Rough figures, taken from calculations and perturbed at random

The Ge_Si–Si_N complex in beta-silicon nitride was studied in approximate hybrid DFT (HSE06) (remark: Ge_Si–Si_N can rearrange into a lower defect), where its (3+/2+) defect level above the top of the valence band equals 0.95 eV.
Within approximate hybrid DFT (HSE06), the Sn_Ge–V_Ge complex in zinc-blende Si0.5Ge0.5 (ordered mixed crystal) (remark: Sn_Ge–v_Ge(0) can rearrange into a lower defect; Sn_Ge(0) can rearrange into a lower defect; v_Ge(0) can rearrange into a lower defect) is found to have a binding energy (positive means attraction) for Sn_Ge^0 + V_Ge^0 → (Sn_Ge–V_Ge)^0 of 0.38 eV.